Calculated results with some random noise added

When Cr migration by the interstitial mechanism in HfO2 in Pca21 (polar orthorhombic, charge 0, unpaired electrons: 2) is calculated with approximate r2SCAN (remark: If the spin changes on the way, to 4 unpaired electrons, the barrier in r2SCAN could be as low as 1.75 eV; If the spin changes on the way, to 4 unpaired electrons, the barrier in HSE06 could be as low as 1.60 eV), the hopping barrier for long-range diffusion (along [0 0 1]) is 2.62 eV.